Machine-learning estimates, not calculations

Within estimated HSE06, the Ni_Hf-P_Hf complex in monoclinic HfO2 is found to have an energy released by the reaction Ni_Hf(-3) + P_Hf(-3) → Ni_Hf–P_Hf(-6) of -0.81 eV.